Estimated by a model fitted to DFT

crystal	symmetry	case	method	remark	result
4H-SiC	-	Cl on the C site next to vanadium on the C site	ML-predicted HSE06	shallow levels aren't counted	transition level above valence band (0/-1) 2.89 eV
wurtzite GaN	-	first-neighbour pair formed by an interstitial H atom and substitutional Cl on the N site	surrogate HSE06	shallow levels aren't counted	ε(+3/+1) referenced to the valence band edge 1.59 eV
low quartz (SiO2)	-	first-neighbour pair formed by Se occupying one O site and the P_O substitutional defect	estimated HSE06	shallow levels aren't counted	E(0/-1) − E_VBM 4.25 eV
wurtzite AlN	-	interstitial nickel beside iron in place of one aluminum atom	estimated HSE06	shallow levels aren't counted	position of the +1/0 level above the VBM 2.46 eV
silicon	-	nearest-neighbour pair of Bi on the Si sublattice and one Li atom in an interstitial position	ML-HSE06	shallow levels aren't counted	transition level above valence band (+2/+1) 0.78 eV
theta-Al2O3	C2/m	1NN complex of the N-on-O substitution with the Li_i defect	surrogate HSE06	shallow levels aren't counted	transition level above valence band (+2/+1) 0.72 eV
monoclinic HfO2	-	nearest-neighbor pair of a Fe atom at an interstitial site and S replacing an O atom	estimated HSE06	shallow levels aren't counted	0/-1 ionization level above the VBM 5.3 eV
rutile SnO2	P42/mnm	Ge on Sn's site next to Sn on O's site	surrogate HSE06	shallow levels aren't counted	energy of the +6/+4 transition above the valence band top 0.74 eV
diamond (carbon)	-	substitutional Be paired with vanadium at an interstitial site	ML-predicted HSE	shallow levels aren't counted	(+2/+1) defect level above the top of the valence band 0.23 eV